Compound & Symmetry & Method & B$_0$ [GPa] \\
\hline
KCr$_2$Te$_4$ & Pm, no. 6 & ML-r²SCAN & 26.0 \\